Estimated by a model fitted to DFT

Td-TaIrTe4(001) covered by bcc W(100) by ML-estimated r²SCAN+rVV10 -> interface separation energy 1.88 J m⁻²
rhombohedral Ni3C(10-14) covered by cubic TaC(100) by ML-estimated r²SCAN+rVV10 -> interface separation energy 3.47 J m⁻²
cubic TaC(100) covered by bcc Cr(110) by ML-estimated r²SCAN+rVV10 -> interface separation energy 3.27 J m⁻²
fcc Ag(110) covered by hexagonal Zr(10-11) by ML-estimated r²SCAN+rVV10 -> interface separation energy 2.87 J m⁻²
orthorhombic YCuS2(100) covered by chalcopyrite-type CuPN2(110) by ML-estimated r²SCAN+rVV10 -> interface separation energy 1.22 J m⁻²
cubic Si(110) covered by tetragonal BaTiO3(100) by ML-estimated r²SCAN+rVV10 -> interface separation energy 1.74 J m⁻²
hexagonal VB2(10-12) covered by CrB-type NiB(010) by ML-estimated r²SCAN+rVV10 -> interface separation energy 4.08 J m⁻²
orthorhombic ScGe(001) covered by AlB2-type YbSi2(11-20) by ML-estimated r²SCAN+rVV10 -> interface separation energy 1.57 J m⁻²
orthorhombic Ag2SO4(011) covered by bcc Cr(110) by ML-estimated r²SCAN+rVV10 (remark: this method failed a lab check: work of separation) -> interface separation energy 2 J m⁻²
orthorhombic Co2Si(100) covered by orthorhombic HfSi2(010) by ML-estimated r²SCAN+rVV10 -> interface separation energy 5.55 J m⁻²
I4/mcm Ir3Si(101) on Pm-3m Cu3Au(111) by ML-estimated r²SCAN+rVV10 -> interface separation energy 3.84 J m⁻²
In2O3(01−12) (corundum structure) with an AgMg(110) overlayer by ML-estimated r²SCAN+rVV10 (remark: this method failed a lab check: a work of adhesion's change between two substrates) -> work of interfacial separation per unit area 1.83 J m⁻²
Cmcm VB(010) on I4/mcm V5Si3(100) by ML-estimated r²SCAN+rVV10 -> interface separation energy 5.28 J m⁻²
hexagonal InN(11-20) covered by bcc V(110) by ML-estimated r²SCAN+rVV10 (remark: this method failed a lab check: work of separation) -> interface separation energy 4.26 J m⁻²
I4/mcm Ir3Si(001) on Fd-3m La2Sn2O7(100) by ML-estimated r²SCAN+rVV10 (remark: this method failed a lab check: work of separation) -> interface separation energy 2.08 J m⁻²
body-centered tetragonal In(110) covered by β-Mo2N(001) by ML-estimated r²SCAN+rVV10 -> interface separation energy 1.98 J m⁻²
hexagonal Ti(10-10) covered by hexagonal Pt2Ge(10-10) by ML-estimated r²SCAN+rVV10 -> interface separation energy 5 J m⁻²
η′-Cu6Sn5(001) covered by cubic HfW2(100) by ML-estimated r²SCAN+rVV10 -> interface separation energy 3.78 J m⁻²
hexagonal Ti(10-10) covered by MAX-phase Ti2AlN(10-10) by ML-estimated r²SCAN+rVV10 -> interface separation energy 3.07 J m⁻²
rhombohedral RbYS2(0001) covered by monoclinic Ta2Te3(20-1) by ML-estimated r²SCAN+rVV10 (remark: this method failed a lab check: work of separation) -> interface separation energy 0.28 J m⁻²
monoclinic Ga4GeO8(001) covered by NaTl-type LiGa(110) by ML-estimated r²SCAN+rVV10 (remark: this method failed a lab check: work of separation) -> interface separation energy 1.8 J m⁻²
cubic MgPd(110) covered by cubic SrTl(100) by ML-estimated r²SCAN+rVV10 -> interface separation energy 1.73 J m⁻²
hexagonal ZrB2(10-11) covered by fcc Au(110) by ML-estimated r²SCAN+rVV10 -> interface separation energy 2.89 J m⁻²
tetragonal TaO2(101) covered by orthorhombic SrSn(010) by ML-estimated r²SCAN+rVV10 -> interface separation energy 1.06 J m⁻²
R-3m PdCoO2(0001) on I4/mcm Nb5Ge3(110) by ML-estimated r²SCAN+rVV10 -> interface separation energy 5.5 J m⁻²
cubic LiCl(100) covered by trigonal Ti3O(0001) by ML-estimated r²SCAN+rVV10 (remark: this method failed a lab check: work of separation) -> interface separation energy 0.69 J m⁻²
cubic PdCu3(111) covered by cubic PrB6(111) by ML-estimated r²SCAN+rVV10 -> interface separation energy 2.34 J m⁻²
Ti-terminated Ti5Si3(0001) (Mn5Si3 structure) with a Cu(111) overlayer by ML-estimated r²SCAN+rVV10 (remark: this method has passed no lab check, and failed one on pairs that react) -> work of interfacial separation per unit area 2.93 J m⁻²
tetragonal CsAuCl3(001) covered by tetragonal TiGa3(001) by ML-estimated r²SCAN+rVV10 (remark: this method failed a lab check: work of separation) -> interface separation energy 0.41 J m⁻²
orthorhombic Ta3N5(110) covered by tetragonal Ta2Se(001) by ML-estimated r²SCAN+rVV10 (remark: this method failed a lab check: work of separation) -> interface separation energy 0.52 J m⁻²
NaTaO3(010) (orthorhombic perovskite structure) with a K(110) overlayer by ML-estimated r²SCAN+rVV10 (remark: this method failed a lab check: a work of adhesion's change between two substrates) -> work of interfacial separation per unit area 0.7 J m⁻²
tetragonal CuInSe2(110) covered by tetragonal AlInP2(112) [zincblende (110)] by ML-estimated r²SCAN+rVV10 -> interface separation energy 1.49 J m⁻²